Estimates, from a fitted model

# ML-estimated bandgap [eV]
EuZnGeSe₄: 2.2
Ag₂In₂SeS₃: 1.8
Y0.38Al0.62N: 4.0
La₄N₂S₂.₇₆O₀.₂₄: 2.2
Ge₃Bi₂Mg₀.₇₅Fe₂.₂₅O₁₂: 2.3
Na₂ZrSe₂.₅S₀.₅: 2.1
Cd₀.₃₂Hg₀.₆₈Se: 0.54
Rb₃Ho₀.₉Yb₀.₁V₂O₈: 3.4
B₂Mo(CaO₂)₆: 3.6
MnSb2Se3.8S0.2: 0.70
Zn₁.₉₂Cd₁.₀₈P₂: 1.1
Rb2KBiCl6: 3.3
NiTiN2: 1.0
Re₀.₇₅Tc₂.₂₅Se₄Cl: 1.2
Cs0.6Rb0.4NiBr3: 2.5
Na₂CdSiSe₄: 2.7